| crystal | theory | remark | electron barrier [eV] |
|---|---|---|---|
| D88 Ti5Si3(10-10) on cubic K2O(111) | ML-r²SCAN+rVV10 with HSE06 band edges | this method failed a lab check | 1.00 |
| Pm-3n Mo3Ga(111) on R-3m KLaO2(10-14) | ML-r²SCAN+rVV10 with HSE06 band edges | this method failed a lab check | 1.39 |
| hexagonal Co(10-11) on hexagonal AcCl3(10-10) | ML-r²SCAN+rVV10 with HSE06 band edges | this method failed a lab check | 2.04 |
| tetragonal NbP(001) on cubic PbTiO3(110) | ML-r²SCAN+rVV10 with HSE06 band edges | this method failed a lab check | 0.26 |
| trigonal NiTe2(0001) on rhombohedral MoS2(0001) | ML-r²SCAN+rVV10 with HSE06 band edges | this method failed a lab check | 0.51 |
| orthorhombic IrGe(001) on hexagonal GaS(0001) | ML-r²SCAN+rVV10 with HSE06 band edges | this method failed a lab check | 0.53 |
| tetragonal FePt(100) on cubic C(110) | ML-r²SCAN+rVV10 with HSE06 band edges | this method failed a lab check | 4.26 |
| trigonal PtSe2(0001) on cubic KMgF3(100), lattice match 2 | ML-r²SCAN+rVV10 with HSE06 band edges | this method failed a lab check | 5.34 |
| Pm-3m LaPb3(110) on I-42d CuAlS2(101) | ML-r²SCAN+rVV10 with HSE06 band edges | this method failed a lab check | 1.47 |
| orthorhombic YGe3(021) on hexagonal SrIn2P2(0001), lattice match 2 | ML-r²SCAN+rVV10 with HSE06 band edges | this method failed a lab check | 0.88 |
| tetragonal TiH2(101) on trigonal Mg4Ta2O9(0001) | ML-r²SCAN+rVV10 with HSE06 band edges | this method failed a lab check | 2.47 |
| Pm-3m VIr3(110) on Imma MgB7(011) | ML-r²SCAN+rVV10 with HSE06 band edges | this method failed a lab check | 1.14 |
| tetragonal TaO2(101) on perovskite CaSnO3(010) | ML-r²SCAN+rVV10 with HSE06 band edges | this method failed a lab check | 0.08 |
| hexagonal PtSb(10-10) on cubic KMgF3(100) | ML-r²SCAN+rVV10 with HSE06 band edges | this method failed a lab check | 5.03 |
| tetragonal ZrH2(112) on trigonal HfSe2(0001) | ML-r²SCAN+rVV10 with HSE06 band edges | this method failed a lab check | 0.17 |
| hexagonal Mg(10-11) on stannite Cu2CdGeTe4(110) | ML-r²SCAN+rVV10 with HSE06 band edges | this method failed a lab check | 0.12 |